* Cmcm SnSe(111) on Fd-3m Ge(111): ML-r2SCAN+rVV10 with HSE06 band edges valence offset (film less substrate) -0.27 eV
* monoclinic Zn3PBr2Cl (space group Pm, monoclinic): ML-HSEsol (remark: without LO-TO splitting) top optical phonon 415 cm⁻¹